ML-HSE06 predicts that TlLi2PuCl6 in R-3 has a predicted band gap of 3.61 eV.
ML-HSE06 gives PdMg2Te6 in P-31m a predicted band gap of 0.00 eV.
ML-HSE06 gives UPtBr6 in R-3m a predicted band gap of 2.10 eV.
ML-HSE06 predicts that CsLa(SeO4)2 in P-3 has a predicted band gap of 6.34 eV.
ML-HSE06 predicts that CaTiO3 in R3c has a predicted band gap of 4.47 eV.
ML-HSE06 predicts that Sr2PdAmO6 in Fm-3m has a predicted band gap of 1.35 eV.
ML-HSE06 gives Lu3O4F in C2/c a predicted band gap of 5.62 eV.
ML-HSE06 predicts that CsNbNiS3 in P2_1/m has a predicted band gap of 0.51 eV.
ML-HSE06 gives LuMgAlS4 in Imma a predicted band gap of 2.02 eV.
ML-HSE06 predicts that MgZrTeO6 in P-31c has a predicted band gap of 4.63 eV.
ML-HSE06 gives TlAg2InS4 in I-4 a predicted band gap of 0.93 eV.
ML-PBE0 predicts that K8Na8Pb7AlF48 in C2 has a predicted band gap of 3.98 eV.
ML-HSE06 predicts that CaTi2IrO8 in Cmmm has a predicted band gap of 1.27 eV.
ML-HSE06 gives Cs4Na2AlZn3F18 in P3m1 a predicted band gap of 0.12 eV.
ML-G0W0 with spin-orbit coupling predicts that Be3SnTe4 in Pm has a predicted band gap of 1.10 eV.
ML-HSE06 predicts that YCuSnTeSe2 in Cmcm has a predicted band gap of 1.30 eV.
ML-HSE06 predicts that Na5Ba2Al(PO4)4 in Cc has a predicted band gap of 6.51 eV.
ML-HSE06 predicts that S8H6F3N5O2 in P-1 has a predicted band gap of 3.56 eV.
ML-HSE06 predicts that Ba8Sc4Cu8Ag4O27 in P4/mmm has a predicted band gap of 0.00 eV.
ML-HSE06 gives La16Ga15AlO48 in R-3 a predicted band gap of 5.57 eV.
ML-HSE06 gives BaAgTeF in P4/mmm a predicted band gap of 2.27 eV.
ML-HSE06 gives Mn3Ru3Se2S10 in Pmn2_1 a predicted band gap of 0.19 eV.
ML-HSE06 predicts that KYP2S7 in C2 has a predicted band gap of 3.32 eV.
ML-DD-r²SCANH with spin-orbit coupling gives SrPaTaO6 in P312 a predicted band gap of 6.54 eV.